Machine-learning estimates, not calculations

cubic MgAu(110)/tetragonal CdZnTe2(001) [zincblende (100)] | ML-predicted r²SCAN+rVV10 (remark: this method failed a lab check: work of separation) | ideal work of separation 0.8 J/m2
P-3m1 NiTe2(0001) on Pnma SrCO3(001) | ML-predicted r²SCAN+rVV10 (remark: this method failed a lab check: work of separation) | ideal work of separation 0.28 J/m2
tetragonal Fe2B(101)/cubic SrTl(110) | ML-predicted r²SCAN+rVV10 | ideal work of separation 1.93 J/m2
rhombohedral Ti2O3(0001)/cubic AuZn(111) | ML-predicted r²SCAN+rVV10 | ideal work of separation 1.91 J/m2
orthorhombic AgCu2PS4(110)/orthorhombic Ag2GeS3(110) | ML-predicted r²SCAN+rVV10 | ideal work of separation 0.32 J/m2
rhombohedral KLaTe2(0001)/trigonal CaO2H2(0001) | ML-predicted r²SCAN+rVV10 | ideal work of separation 0.36 J/m2
cubic LaPt2(111)/γ-Ni(111) | ML-predicted r²SCAN+rVV10 | ideal work of separation 3.42 J/m2
orthorhombic SrSn(001)/cubic HfN(100) | ML-predicted r²SCAN+rVV10 | ideal work of separation 1.13 J/m2
trirutile-type Bi2MgO6(110)/orthorhombic BaMgF4(010) | ML-predicted r²SCAN+rVV10 | ideal work of separation 0.52 J/m2
face-centered cubic Pt(111)/trigonal Sc2C(01-11) | ML-predicted r²SCAN+rVV10 | ideal work of separation 4.33 J/m2
pyrite-type PdAs2(110)/face-centered cubic Al(100) | ML-predicted r²SCAN+rVV10 | ideal work of separation 1.88 J/m2
t-HfO2(100)/orthorhombic InPO4(010) | ML-predicted r²SCAN+rVV10 | ideal work of separation 1.17 J/m2
rhombohedral HgIn(10-14)/hexagonal AuSn(10-11) | ML-predicted r²SCAN+rVV10 | ideal work of separation 1.43 J/m2
ZrC(001) (rock salt structure) covered by Cu(001) | ML-predicted r²SCAN+rVV10 (remark: this method has passed no lab check, and failed one on pairs that react) | ideal work of separation 2.45 J/m2
Co(0001) on Li2SiO3(100) (lithium metasilicate structure) | ML-predicted r²SCAN+rVV10 (remark: this method failed a lab check: a work of adhesion's change between two substrates) | ideal work of separation 0.55 J/m2
tetragonal TaRu(101)/fluorite-type PtIn2(111) | ML-predicted r²SCAN+rVV10 | ideal work of separation 2.58 J/m2
tetragonal TlInTe2(110)/tetragonal GeO2(100) | ML-predicted r²SCAN+rVV10 | ideal work of separation 0.37 J/m2
P4/mmm Ba2Nb5O9(001) on I-4 ZnAl2Te4(100) | ML-predicted r²SCAN+rVV10 (remark: this method failed a lab check: work of separation) | ideal work of separation 0.72 J/m2
Mn5Si3-type Y5Si3(10-10)/orthorhombic Pt2Ge3(100) | ML-predicted r²SCAN+rVV10 | ideal work of separation 3.44 J/m2
cubic Ti2C(110)/cubic BAs(110) | ML-predicted r²SCAN+rVV10 (remark: this method failed a lab check: work of separation) | ideal work of separation 3.16 J/m2
P63/mmc Lu(10-11) on Fm-3m PbTe(100) | ML-predicted r²SCAN+rVV10 (remark: this method failed a lab check: work of separation) | ideal work of separation 2.26 J/m2
trigonal Ti3O(0001)/trigonal Sm2O2S(0001) | ML-predicted r²SCAN+rVV10 (remark: this method failed a lab check: work of separation) | ideal work of separation 2.9 J/m2
CsCl-type ErMg(110)/ferroelectric orthorhombic HfO2(110) | ML-predicted r²SCAN+rVV10 (remark: this method failed a lab check: work of separation) | ideal work of separation 2.7 J/m2
CsCl-type TbMg(111)/hexagonal NbSi2(0001) | ML-predicted r²SCAN+rVV10 | ideal work of separation 2.59 J/m2